Properties predicted by machine learning for materials that may not exist

crystalline Mo3Ti electrode on amorphous ZrO2; ML-r2SCAN (remark: a learned potential made the glass); unrelaxed work of separation 3.19 J m-2